Estimated by a model fitted to DFT

According to surrogate r2SCAN, the +1 state of As(O) diffusing via V(O) in ZrO2 (monoclinic) has an activation energy for migration of 2.71 eV.

According to ML-estimated r2SCAN, interstitial Ba diffusion in HfO2 (space group Pca21) (polar orthorhombic, charge +2) has an energy barrier for diffusion (excluding formation) of 1.95 eV.